Neural-network predictions for real and hypothetical materials (not first-principles results):

With ML-DFT-r2SCAN, we obtain for Ru₄ScZn₅ in #65 an unscreened plasma frequency of 3.8 eV.

With an ML model of a dielectric-dependent hybrid + spin-orbit coupling, we obtain for β-Ga2O3/β-Al0.25Ga1.75O3 on β-Al0.5In0.5GaO3(010) (remark: this method failed a lab check) a valence band offset of β-Ga₂O₃ with respect to β-Al₀.₂₅Ga₁.₇₅O₃ of 0.0 eV.

With an ML model of the study of a defect (r2SCAN, against HSE06's band edges), we obtain for Ti on Al's site in AlAs in F-43m (remark: further charges may be stable) a formation energy of the defect with the Fermi level at mid-gap, under growth conditions that favour it of 1.7 eV.

With ML-DFT-r2SCAN, we obtain for the (103) Ga₄Ge₂RhSm₂ surface in #139 an energy of adsorption of OH (r²SCAN meta-GGA) of -1.5 eV.

With ML-r2SCAN and r2SCAN+rVV10, we obtain for CrF₂O₂ in #63 an ion-clamped dielectric constant of 3.1.

With ML-DFT-r2SCAN, we obtain for Li5H4F in R-3m a mean linear CTE at 300 K of 33 ppm/°C.

Calculations on the TaPtTe₅ homobilayer with ML-r2SCAN+rVV10 (remark: this method failed a lab check) yield a separation energy per unit area of 0.35 J m-2.

Calculations on lithium niobate-type LiTaO₃ (112̄0) with a Ni (001) overlayer with ML-r2SCAN+rVV10 with HSE06 band edges yield a φBn of 1.5 eV.

With ML-DFT-r2SCAN, we obtain for GeRu₂SiY in #107 a bulk elastic modulus of 152 GPa.

Calculations on the GaAs₀.₃₁₂₅Sb₀.₆₈₇₅/In₀.₃₁₂₅Ga₀.₆₈₇₅P heterojunction, (001) orientation, at the in-plane lattice constant of GaP with ML-HSE06 + spin-orbit coupling (remark: this method failed a lab check) yield a conduction band offset of In₀.₃₁₂₅Ga₀.₆₈₇₅P with respect to GaAs₀.₃₁₂₅Sb₀.₆₈₇₅ of 0.3 eV.

Calculations on amorphous Zr52Si30La18 oxide with ML-r2SCAN with HSE06's shift (remark: a learned potential made the glass; this method failed a lab check) yield an estimated Tauc bandgap Eg of 5.5 eV.

Calculations on amorphous Si85La10P5 oxide with ML-r2SCAN+rVV10 (remark: a learned potential made the glass) yield a ΔE_form of -3.0 eV atom⁻¹.